Surrogate-model predictions

Task: estimate the estimated HSE06 result for Cd occupying one Hf site directly beside W substituting for Hf in polar orthorhombic HfO2 (remark: shallow levels aren't counted).
Answer: transition level above valence band (+3/+2) 0.18 eV

Task: estimate the ML-HSE06 result for the Li_i-Si_i complex in diamond cubic Si (Fd-3m) (remark: shallow levels aren't counted).
Answer: transition level above valence band (+3/+1) 0.13 eV

Q: What does ML-estimated HSE06 give for La on Ga's site next to a vacancy of Ga in zinc-blende GaAs (F-43m) (remark: shallow levels aren't counted)?
A: The thermodynamic charge transition level (-2/-3) from the valence band is 0.75 eV.

Task: estimate the surrogate HSE06 result for a defect pair of a substitutional Cl impurity at the O site and a vanadium interstitial in rhombohedral lanthanum aluminate (remark: shallow levels aren't counted).
Answer: transition level above valence band (+5/+4) 0.89 eV

Q: What does ML-estimated HSE06 give for Al substituting for Ti directly beside a single N interstitial in tetragonal SrTiO3 (remark: shallow levels aren't counted)?
A: The position of the +1/0 level above the VBM is 1.65 eV.

Q: What does surrogate HSE06 give for the Ag_Si substitutional defect and Mg at a site normally held by Si on neighbouring sites in alpha-quartz SiO2 (P3221) (remark: shallow levels aren't counted)?
A: The 0/-1 level relative to the VBM is 1.87 eV.

Task: estimate the ML-HSE06 result for Sn on the Al site next to a vacancy on the N site in wurtzite AlN (P63mc) (remark: shallow levels aren't counted).
Answer: +2/+1 charge-state transition energy above the VBM 2.93 eV

Task: estimate the ML-predicted HSE06 result for a single C atom replacing N as a nearest neighbour of the La_Si substitutional defect in orthorhombic Si2N2O (remark: shallow levels aren't counted).
Answer: location of ε(+1/0) above the valence band edge 1.11 eV

Task: estimate the ML-estimated HSE06 result for a complex of F on the O sublattice and a single Mn atom replacing Mg at nearest-neighbour separation in rock-salt MgO (remark: shallow levels aren't counted).
Answer: E(+3/+2) − E_VBM 0.99 eV

Q: What does ML-estimated HSE06 give for the Mo_Ga-Mo_Ga complex in monoclinic Ga2O3 (remark: shallow levels aren't counted)?
A: The transition level above valence band (+1/0) is 3.07 eV.

Q: What does ML-predicted HSE06 give for a complex of a C interstitial and a Cr atom at an interstitial site in diamond (remark: shallow levels aren't counted)?
A: The 0/-1 level relative to the VBM is 4.48 eV.

Q: What does ML-HSE06 give for substitutional Sn on the Si sublattice beside Mg in place of one Si atom in beta-Si3N4 (P63/m) (remark: shallow levels aren't counted)?
A: The -1/-2 level, VBM-referenced is 1.56 eV.